Please note that all values here are machine-learned estimates of the indicated method's results, not actual calculations or measurements. Some random noise has been added.

Turning to the W_i defect sitting between the Mg film and the Si(001) surface (remark: an idealized interface), the ML-predicted r²SCAN interfacial segregation energy (energy at the preferred interface site, taking the semiconductor interior as zero) amounts to -1.6 eV.
We consider a substitutional germanium atom at the Si(111) face beneath a layer of Fe3Si (remark: an idealized interface), for which the ML-predicted r²SCAN segregation energy (energy change on moving the dopant from inside the semiconductor to its most stable interface site) is -0.1 eV.
With exchange and correlation described by ML-predicted r²SCAN, the dopant segregation energy for bismuth on the Si sublattice at the Si(001) face beneath a layer of amorphous Ba0.8La0.2O1.1 (remark: an idealized interface; a learned potential made the glass) is -0.49 eV.
The value we adopt for the ML-predicted HSE association energy for neutral pair from neutral constituents (positive if bound) of Si-site vanadium complexed with a N interstitial defect in HfSiO₄ (I4₁/amd) is 5.0 eV.
System: the Si-As pair (SiGe–AsO) in tetragonal germania; functional: ML-predicted HSE; binding energy (positive if they attract) (between neutral defects): -0.14 eV.
Evaluating the interfacial work of separation (both surfaces relaxed, impurity retained by the one that binds it more strongly) for the Sr(111)/Ta2C(01-11) boundary decorated with titanium at a dose of 5.0e14 cm^-2 (remark: this method has passed no lab check, and failed one on pairs that react) with ML-predicted r2SCAN+rVV10 gives 1.7 J/m².
The entry for interstitial F next to interstitial Sc in diamond cubic Si (Fd-3m) records the ML-predicted HSE binding energy (positive if they attract) (between neutral defects) as about 1.1 eV.
The predicted interfacial work of separation (both surfaces relaxed, impurity retained by the one that binds it more strongly) for the W(110)-on-Ni2Si(210) interface carrying 7.3 atoms/nm² of silicon (remark: this method has passed no lab check, and failed one on pairs that react), using ML-predicted r2SCAN+rVV10, is 3.2 J/m².
Applied to Al3Sc(111) on ZrC(001) with 6.8e14 fluorine atoms per square centimetre trapped beneath the film (remark: not checked against measurements), ML-predicted r²SCAN gives the relaxed work of adhesion as 1.18 J/m².
Based on ML-predicted HSE, the binding energy (positive if they attract) (between neutral defects) for the vacancy–Ga complex (V_Si–Ga_Zr) in zirconium silicate (I4₁/amd) is estimated at 0.3 eV.
If ML-predicted r²SCAN is used for an interstitial niobium atom at the buried interface of Ca5Ge3-covered SiGe(110) (remark: an idealized interface), the resulting interface segregation energy (lowest-energy interface site minus semiconductor bulk site) is -1.4 eV.
